These calculated values have been blurred a little, so none is exact.

We report the approximate HSE06 hybrid DFT pair binding energy (energy cost of separating the pair) for neutral pair from neutral constituents for nitrogen incorporated on the sulfur sublattice adjacent to rhenium incorporated on the molybdenum sublattice (NS–ReMo) in 2H-MoS$_{2}$ (remark: the donor level of Re_Mo is probably too deep) as about 1.09 eV.
The pair binding energy (energy cost of separating the pair) for E$_{F}$ = E$_{v}$ + E$_{g}$/2 obtained with approximate HSE06 hybrid DFT for fluorine incorporated on the oxygen sublattice adjacent to nitrogen incorporated on the oxygen sublattice (FO–NO) in hexagonal La$_{2}$O$_{3}$ (No. 164) is about 0.0 eV.
As for aluminum incorporated on the gallium sublattice adjacent to cadmium incorporated on the gallium sublattice (AlGa–CdGa) in GaN (gallium nitride), the minimum energy found with respect to the nearest pair for charge -1 and defect–defect distance 4.5 Å with approximate r2SCAN meta-GGA comes out at about 0.03 eV.
If approximate dielectric-dependent hybrid + spin-orbit coupling is used for the AgSbO$_{3}$–LaAl$_{0.75}$Sc$_{0.25}$O$_{3}$ heterointerface on a (001) LaAl$_{0.75}$Sc$_{0.25}$O$_{3}$ substrate, the resulting valence band lineup (AgSbO$_{3}$ measured from LaAl$_{0.75}$Sc$_{0.25}$O$_{3}$) is 0.6 eV.
Note that the approximate r²SCAN+rVV10 with HSE06 band edges conduction band lineup (LaOCl measured from WS$_{2}$) for LaOCl/WS$_{2}$ bilayer is about 1.48 eV.
If approximate HSE06 hybrid DFT is used for beryllium diffusing interstitially in bixbyite Sc$_{2}$O$_{3}$ (No. 206, +2 charge state), the resulting three-dimensional migration energy is 2.2 eV.
